Within an ML model of the study of adsorption in HSE06 (starting from r2SCAN's structures), the (101) C16 Ru1 Si15 surface [Cm] is found to have a HSE06 ΔE_ads(O) of -0.10 eV. Within an ML model of the study of adsorption in HSE06 (starting from r2SCAN's structures), the (201) C2 Si1 surface [Pbam] is found to have a HSE06 ΔE_ads(Cl) of -1.28 eV. Within ML-RPBE, the (211) surface of LaRhAsF [P4/nmm] is found to have an energy of oxygen adsorption with the revised Perdew–Burke–Ernzerhof (RPBE) functional of -0.46 eV. The (116) surface of CrZnAl2 [I-4m2] was studied in ML-RPBE, where its energy of hydrogen adsorption with the revised Perdew–Burke–Ernzerhof (RPBE) functional equals -0.16 eV. the (010) Co9 Sn1 surface [Cmmm] was studied in ML-RPBE, where its energy of oxygen adsorption with the revised Perdew–Burke–Ernzerhof (RPBE) functional equals 0.34 eV. Within ML-RPBE, the (001) La1 N1 Pt1 surface [I4/mmm] is found to have an energy of hydrogen adsorption with the revised Perdew–Burke–Ernzerhof (RPBE) functional of -0.04 eV. the (111) Au1 Cu1 Hg1 S1 Sn1 Te3 surface [Cm] was studied in an ML model of the study of adsorption in HSE06 (starting from r2SCAN+rVV10's structures), where its HSE06 ΔE_ads(S) equals 0.31 eV. The (2-1-13) surface of AlGeSe3 [P-31m] was studied in an ML model of the study of adsorption in HSE06+D4 (starting from r2SCAN's structures), where its HSE06-D4 E_ad of H equals 0.65 eV.